Surrogate-model predictions

monoclinic HfO2, Nb at a Hf site beside an As_O substitution; ML-estimated HSE06; charge-neutral pair binding energy 2.31 eV